Estimates, from a fitted model

Br1 Cu1 Gd1 O6 S2 (P-1, No. 2) — ML-estimated average atomic volume: 15.56 Å³/atom

Furthermore, Im-3 YAs12Os4 exhibits an ML-estimated mean atomic volume of 18.54 Å³.